# Predictions of a model fitted to DFT for real and hypothetical materials

[ML-r2SCAN+rVV10] amorphous Fe68Al26Y6 oxynitride with 45% N (remark: a learned potential made the glass): formation energy = -1.6 eV/atom
[ML-r2SCAN+rVV10] amorphous Ti46Nb36W18 oxide (remark: a learned potential made the glass): formation energy = -2.9 eV/atom
[ML-r2SCAN+rVV10] Sn49Ba28Zr13P10 metallic glass (remark: a learned potential made the glass): formation energy = -0.5 eV/atom
[ML-r2SCAN+rVV10] amorphous Ti66La28Hf6 oxide (remark: a learned potential made the glass): formation energy = -3.5 eV/atom